Machine-learning estimates, not calculations

cubic CdTe, interstitial C paired with substitutional Hf on the Cd site (C(i)–Hf(Cd)) | ML-DFT-HSE06 | binding energy of the complex for Hf(Cd)^•• + C(i)^× ⇌ (Hf(Cd)–C(i))^•• (isolated defects minus complex): 0.4 eV
diamond-cubic Ge in Fd-3m, cubic, interstitial Fe paired with substitutional C (Fe(i)–C(Ge)) | ML-DFT-HSE06 | binding energy of the complex for neutral pair from neutral constituents (isolated defects minus complex): 0.11 eV
β-N4Si3 in P6_3/m, hexagonal, interstitial Li paired with substitutional Ti on the Si site (Li(i)–Ti(Si)) | estimated DFT-HSE06 | binding energy of the complex for Ti(Si)′ + Li(i)′ ⇌ (Ti(Si)–Li(i))′′ (isolated defects minus complex): 0.5 eV
Al2O3 in R-3c, P migration by the vacancy mechanism, corundum, on O's site, paired with a vacancy of O, charge +1 | estimated DFT-HSE06 | migration barrier: 2.67 eV
cubic Y2O3 in Ia-3, Sc on Y's site next to interstitial Be | estimated DFT-HSE06 (remark: shallow levels aren't counted) | transition level ε(-1/-2) measured down from the CBM: 0.03 eV
quartz (O2Si) in P3_221, trigonal, interstitial O paired with substitutional C on the O site (O(i)–C(O)) | ML-DFT-HSE06 (remark: shallow levels aren't counted) | transition level ε(+1/0) measured down from the CBM: 5.05 eV
InGaZnO4 in P2/m, Sb on In's site next to interstitial Na, an ordered alloy | surrogate DFT-HSE06 | binding energy of the complex for neutral pair from neutral constituents (isolated defects minus complex): -0.63 eV
O2Zr in P2_1/c, monoclinic, interstitial Al (Al(i)) diffusion, monoclinic, q = +1 | ML-DFT-r2SCAN | migration barrier: 2.44 eV
2H-MoS2 in P6_3/mmc, hexagonal, substitutional Hf on the Mo site paired with substitutional Cl on the S site (HfMo–ClS) | ML-predicted DFT-HSE06 (remark: shallow levels aren't counted) | transition level ε(0/-1) measured down from the CBM: 1.28 eV
zinc blende AsGa, substitutional P on the Ga site paired with substitutional Ge on the Ga site (PGa–GeGa) | ML-estimated DFT-HSE06 (remark: shallow levels aren't counted) | transition level ε(+2/+1) measured down from the CBM: 0.83 eV
4H-SiC in P63mc, Al on Si's site next to Pd on Si's site | ML-DFT-HSE06 | binding energy of the complex for neutral pair from neutral constituents (isolated defects minus complex): 0.6 eV
monoclinic HfO2 in P21/c, W on Hf's site next to interstitial Ni | ML-predicted DFT-HSE06 | binding energy of the complex for W(Hf)′ + Ni(i)^× ⇌ (W(Hf)–Ni(i))′ (isolated defects minus complex): 0.74 eV
TeZn in F-43m, cubic, interstitial Sn (Sn(i)) diffusion, zinc-blende, q = 0 | ML-predicted DFT-HSE06 | migration barrier: 0.71 eV
GeO2 in P3121, Co migration by the interstitial mechanism, α-quartz, charge +3 | ML-DFT-r2SCAN | migration barrier: 0.5 eV
In2O3 in Ia-3, cubic, diffusion of the Ga(In)-V(In) complex, bixbyite, q = -3 | surrogate DFT-r2SCAN | migration barrier: 2.09 eV
wurtzite GaN in P6_3mc, hexagonal, interstitial Fe paired with substitutional Mg on the Ga site (Fe(i)–Mg(Ga)) | ML-predicted DFT-HSE06 (remark: shallow levels aren't counted) | transition level ε(+2/+1) measured from the VBM: 0.76 eV
diamond cubic Si in Fd-3m, interstitial H next to interstitial vanadium (V, which isn't a vacancy) | ML-predicted DFT-HSE06 | binding energy of the complex for H(i)^× + vanadium(i)^• ⇌ (H(i)–vanadium(i))^• (isolated defects minus complex): 1.86 eV
La2O3 in P-3m1, trigonal, interstitial Pd (Pd(i)) diffusion, hexagonal, q = +2 | surrogate DFT-r2SCAN | migration barrier: 1.49 eV
MgO in Fm-3m, F on O's site next to Sn on Mg's site | estimated DFT-HSE06 | binding energy of the complex for E_F at the CBM (isolated defects minus complex): 1.53 eV
CaF2 in Fm-3m, cubic, interstitial Au (Au(i)) diffusion, fluorite-type, q = +3 | ML-DFT-r2SCAN | migration barrier: 2.19 eV
zinc blende InP, vacancy on the In sublattice paired with substitutional Ba on the In site (VIn–BaIn) | estimated DFT-HSE06 | binding energy of the complex for Ba(In)′ + V(In)′ ⇌ (Ba(In)–V(In))′′ (isolated defects minus complex): 0.74 eV
2H-WSe2 in P63/mmc, C on Se's site next to F on Se's site | ML-predicted DFT-HSE06 | binding energy of the complex for C(Se)′ + F(Se)^• ⇌ (C(Se)–F(Se))^× (isolated defects minus complex): 0.75 eV
wurtzite ZnO in #186, K substitutional on Zn adjacent to a Si substitutional on O | ML-predicted DFT-HSE06 (remark: shallow levels aren't counted) | transition level ε(+5/+3) measured from the VBM: 0.83 eV
h-BN in P63/mmc, Mg on B's site next to interstitial C | ML-predicted DFT-HSE06 (remark: shallow levels aren't counted) | transition level ε(0/-1) measured from the VBM: 3.14 eV
cubic O3Sc2, substitutional W on the Sc site paired with substitutional B on the Sc site (WSc–BSc) | ML-predicted DFT-HSE06 | binding energy of the complex for B(Sc)^× + W(Sc)^•• ⇌ (B(Sc)–W(Sc))^•• (isolated defects minus complex): 0.76 eV
zinc blende SeZn in F-43m, cubic, substitutional Zr on the Zn site paired with substitutional Sr on the Zn site (ZrZn–SrZn) | ML-estimated DFT-HSE06 | binding energy of the complex for E_F at the CBM (isolated defects minus complex): 0.08 eV
BeO in P6_3mc, hexagonal, diffusion of the Sr(Be)-V(Be) complex, wurtzite, q = -2 | ML-DFT-r2SCAN | migration barrier: 2.4 eV
zircon-type O4SiZr, interstitial Li paired with substitutional Nb on the Si site (Li(i)–Nb(Si)) | ML-DFT-HSE06 (remark: shallow levels aren't counted) | transition level ε(+2/+1) measured from the VBM: 4.19 eV
rhombohedral perovskite AlLaO3, substitutional Sn on the Al site paired with substitutional Ba on the La site (SnAl–BaLa) | surrogate DFT-HSE06 | binding energy of the complex for neutral pair from neutral constituents (isolated defects minus complex): 4.78 eV
FOY in R-3m, rhombohedral, interstitial S (S(i)) diffusion, rhombohedral, q = -2 | estimated DFT-r2SCAN | migration barrier: 1.87 eV
anatase (O2Ti), interstitial K paired with substitutional F on the O site (K(i)–F(O)) | ML-estimated DFT-HSE06 | binding energy of the complex for Fermi level at the host's own trapped hole's level (isolated defects minus complex): -0.09 eV
c-AsB, substitutional Nb on the B site paired with substitutional Be on the B site (NbB–BeB) | ML-DFT-HSE06 (remark: shallow levels aren't counted) | transition level ε(+1/0) measured from the VBM: 0.93 eV